Surrogate-model predictions

Fe on Si's site next to N on O's site in alpha-quartz SiO2 [P3221] was studied in ML-estimated HSE06, where its binding energy Eb for (Fe_{Si}–N_{O})^{•} formed from Fe_{Si}^{×} + N_{O}^{•} (positive if bound) equals 1.53 eV.
A defect pair of an interstitial chromium atom and a substitutional carbon impurity at the oxygen site in θ-alumina [C2/m] was studied in ML-estimated HSE06, where its binding energy Eb for (C_{O}–Cr_{i})^{•} formed from C_{O}^{×} + Cr_{i}^{•} (positive if bound) equals 1.98 eV.
A defect pair of an interstitial hydrogen atom and a selenium substitutional in diamond-cubic germanium was studied in ML-HSE06, where its binding energy Eb for (Se_{Ge}–H_{i})^{•} formed from Se_{Ge}^{••} + H_{i}′ (positive if bound) equals 1.39 eV.
Within ML-HSE06, a defect pair of an interstitial cobalt atom and a substitutional tungsten impurity at the zirconium site in monoclinic zirconia [P21/c] is found to have a binding energy Eb for (W_{Zr}–Co_{i})′ formed from W_{Zr}′ + Co_{i}^{×} (positive if bound) of 0.74 eV.